| crystal | symmetry | case | method | result |
|---|---|---|---|---|
| GaIr2Nb2Sb | I-42d | - | ML-DFT-r2SCAN | mean lattice thermal conductivity with one isotope of each element at 300 K by the Boltzmann equation in r2SCAN 19.0 W/(m K) |
| ZnMg3Te4 | I-42m | temperature: 300 | ML-DFT-r2SCAN | mean lattice thermal conductivity with one isotope of each element at 300 K by the Boltzmann equation in r2SCAN 11.9 W/(m K) |
| Bi2Al9MgSb7Te | R3m | temperature: 300 | ML-DFT-r2SCAN | mean lattice thermal conductivity with one isotope of each element at 300 K by the Boltzmann equation in r2SCAN 17.4 W/(m K) |
| ScF3 | Pnma | - | ML-DFT-r2SCAN | mean lattice thermal conductivity with one isotope of each element at 300 K by the Boltzmann equation in r2SCAN 4.9 W/(m K) |
| beta-AlLi5O4 | - | temperature: 300 | ML-DFT-r2SCAN | mean lattice thermal conductivity with one isotope of each element at 300 K by the Boltzmann equation in r2SCAN 9.7 W/(m K) |
| Y6TeO12 | P-31c | temperature: 300 | ML-DFT-r2SCAN | mean lattice thermal conductivity with one isotope of each element at 300 K by the Boltzmann equation in r2SCAN 6.0 W/(m K) |
| Lu3AsSe3S3 | P-3m1 | - | ML-r²SCAN+rVV10 | mean lattice thermal conductivity with one isotope of each element at 300 K by the Boltzmann equation in r2SCAN 2.49 W/(m K) |
| Hg2CeCs2S5 | P2/c | at 300 K | ML-r²SCAN+rVV10 | isotopically pure lattice thermal conductivity 0.71 W/(m K) |
| Bi2Ge3Se6 | R-3m | temperature: 300 | ML-DFT-r2SCAN | mean lattice thermal conductivity with one isotope of each element at 300 K by the Boltzmann equation in r2SCAN 1.10 W/(m K) |
| RuAs3 | P-1 | temperature: 300 | ML-DFT-r2SCAN | mean lattice thermal conductivity with one isotope of each element at 300 K by the Boltzmann equation in r2SCAN 21.2 W/(m K) |
| Ge2ZrN4 | R-3m | temperature: 300 | ML-DFT-r2SCAN | mean lattice thermal conductivity with one isotope of each element at 300 K by the Boltzmann equation in r2SCAN 44 W/(m K) |
| CaSrO2 | R-3m | at 300 K | ML-DFT-r2SCAN | isotopically pure lattice thermal conductivity 8.5 W/(m K) |